Compound	Functional	Interface dipole [eV]
orthorhombic BiNbO4(110)/cubic Ge(100) stack	ML-r²SCAN+rVV10	-0.34